Within ML-HSE06 with spin–orbit coupling, In0.25Ga0.75As0.125Sb0.875/AlAs0.3125Sb0.6875, (110) orientation, at the in-plane lattice constant of GaSb (remark: this method failed a lab check) is found to have a hole barrier from the first layer into the second of 0.55 eV. A H_O center in orthorhombic K2ZnSi2O6 (C2221) was studied in ML-r2SCAN with HSE06 band edges (remark: further charges may be stable), where its transition level above valence band (+1/0) equals 4.06 eV. Re-doped Al at 700 K was studied in ML-r2SCAN, where its free energy of segregation to grain boundaries equals -0.29 eV. tetragonal Zr6CoRh (I4/mmm) was studied in ML-r2SCAN, where its mean linear thermal expansion at 300 K equals 7.8 ppm/K.